Estimated by a model fitted to DFT

corundum (Al2O3), Ti–Si defect pair (Ti_Al–Si_O) by ML-estimated HSE -> binding energy (> 0 is attractive) for (Si_O-Ti_Al)••• formed from Si_O•• + Ti_Al• 0.2 eV